Machine-learning estimates, not calculations

- cubic TiC (100)/cubic LaSb (100): estimated r2SCAN+rVV10 work of separation 1.15 J m-2
- Pt(001) on TiSi(110) (FeB structure): estimated r2SCAN+rVV10 (remark: this method has passed no lab check, and failed one on pairs that react) work of separation 4.73 J m-2
- A15 W (110)/cubic NaCl (110): estimated r2SCAN+rVV10 (remark: this method failed a lab check: work of separation) work of separation 0.73 J m-2
- anosovite-type Ta$_3$N$_5$ (110)/orthorhombic InPO$_4$ (011): estimated r2SCAN+rVV10 work of separation 1.45 J m-2